| Crystal | Space group | Functional | Estimated bandgap volume deformation potential αV [eV] |
|---|---|---|---|
| Tl5ICl4 | C2/m | ML-r²SCAN+rVV10 | 3.19 |
| VAs4O12 | P21 | ML-r²SCAN+U | -0.29 |
| YIn3SnO8 | P-1, triclinic | ML-r2SCAN | -5.73 |
| HfSn2O6 | I-43m, cubic | ML-r2SCAN | -7.67 |
| BaZrP2O8 | P-3m1 | ML-r2SCAN | -1.03 |
| K2Mg5(PO4)4 | P-1, triclinic | ML-r2SCAN | -5.37 |
| Li4La3Si3O12Cl | P-1, triclinic | ML-r2SCAN | -3.86 |
| rubidium dodecahydro-closo-dodecaborate | Fm-3, cubic | ML-r2SCAN | -2.55 |
| Ba2ZnO2F2 | P-4m2, tetragonal | ML-r2SCAN | -3.12 |
| FrGa4Br11 | Pmma, orthorhombic | ML-r²SCAN+rVV10 | 0.80 |
| Ca3Cu3As2Pd3F28 | P-1, triclinic | ML-r2SCAN | 0.18 |
| sodium tetrafluoroaurate | C2/c, monoclinic | ML-r²SCAN+rVV10 | 0.86 |